Machine-learning estimates, not calculations

film of cubic DyH2(111) on trigonal Ac2O3(01-11)
functional: surrogate r2SCAN+rVV10
remark: this method failed a lab check: work of separation
work of separation per unit area: 0.91 J/m²

film of tetragonal Ti5Se4(110) on tetragonal ThCl4(101)
functional: surrogate r2SCAN+rVV10
remark: this method failed a lab check: work of separation
work of separation per unit area: 0.64 J/m²

Cu3Au(111) on K-ended KMgF3(001) (cubic perovskite structure)
functional: surrogate r2SCAN+rVV10
remark: this method failed a lab check: a work of adhesion's change between two substrates
interface separation energy: 0.32 J/m²

film of cubic Ni(100) on cubic Ir3Ge7(110)
functional: surrogate r2SCAN+rVV10
work of separation per unit area: 3.75 J/m²